Predictions of a model fitted to DFT (not calculations):

Calculations on a neutral O vacancy (Vac_O) in Ca10V2W2O23 [P212121, no. 19] (O-rich) with ML-r2SCAN+U yield a formation energy of 0.0 eV.